dimolybdenum carbide (space group P63/mmc, No. 194)
functional: ML-DFT (r2SCAN)
largest principal plasma frequency: 6.48 eV